Estimated by a model fitted to DFT

Q: What does surrogate r2SCAN+rVV10 give for a film of LuS(100) on ε-GaSe(0001) (remark: this method failed a lab check: work of separation)?
A: The interface separation energy is 0.51 J/m².

Q: What does surrogate r2SCAN+rVV10 give for Fm-3m Cu(110) on Pnma CuSbS2(001) (remark: this method failed a lab check: work of separation)?
A: The interface separation energy is 1.4 J/m².

Q: What does surrogate r2SCAN+rVV10 give for P6/mmm ThIr5(0001) on R-3 CaSnO3(0001) (remark: this method failed a lab check: work of separation)?
A: The interface separation energy is 1.92 J/m².

Task: estimate the surrogate r2SCAN+rVV10 result for a film of TaC(100) on VTc(110).
Answer: interface separation energy 3.73 J/m²

Q: What does surrogate r2SCAN+rVV10 give for Pnma CoB(001) on P63mc AlN(10-10) (remark: this method failed a lab check: work of separation)?
A: The interface separation energy is 3.36 J/m².

Q: What does surrogate r2SCAN+rVV10 give for a film of NiSi(111) on SrSn(010)?
A: The interface separation energy is 1.68 J/m².

Task: estimate the surrogate r2SCAN+rVV10 result for a film of YNi$_2$(111) on LuRh$_2$(111).
Answer: interface separation energy 4.83 J/m²

Q: What does surrogate r2SCAN+rVV10 give for a film of Cu(100) on Ta$_5$B$_6$(111)?
A: The interface separation energy is 3.67 J/m².

Q: What does surrogate r2SCAN+rVV10 give for a film of YH$_2$(111) on SrPd$_2$(111)?
A: The interface separation energy is 1.5 J/m².

Q: What does surrogate r2SCAN+rVV10 give for a film of TiRu(110) on Nb$_3$Te(110)?
A: The interface separation energy is 4.82 J/m².

Task: estimate the surrogate r2SCAN+rVV10 result for a film of ScNi$_2$(110) on MgSb$_2$O$_6$(001) (remark: this method failed a lab check: work of separation).
Answer: interface separation energy 4.62 J/m²

Q: What does surrogate r2SCAN+rVV10 give for Ru(0001) bonded to fluorite-structured CoSi$_2$(110) (remark: this method has passed no lab check, and failed one on pairs that react)?
A: The work of interfacial separation per unit area is 4.59 J/m².

Task: estimate the surrogate r2SCAN+rVV10 result for a film of RuB$_2$(100) on Gd$_2$BiO$_2$(001).
Answer: interface separation energy 2.91 J/m²

Task: estimate the surrogate r2SCAN+rVV10 result for a film of Pt(110) on tetragonal ZrO$_2$(001) (remark: this method failed a lab check: work of separation).
Answer: interface separation energy 1.54 J/m²

Task: estimate the surrogate r2SCAN+rVV10 result for P-6m2 ZrTe(10-10) on F-43m GaN(110) (remark: this method failed a lab check: work of separation).
Answer: interface separation energy 0.41 J/m²

Q: What does surrogate r2SCAN+rVV10 give for a film of Se(10$\bar{1}$0) on BeF$_2$(10$\bar{1}$1)?
A: The interface separation energy is 0.25 J/m².